Compound  Functional  Remark  E<sub>form</sub> [eV/atom]
melt-quenched amorphous Ta<sub>9</sub>Si<sub>26</sub>P<sub>25</sub>C<sub>40</sub>  ML-r2SCAN  a learned potential made the glass  0.0